| Compound | Space group | Theory | 33 component of the elastic stiffness tensor in Voigt notation [GPa] |
|---|---|---|---|
| ZrCu3B4 | P63/m | ML-r2SCAN | 387 |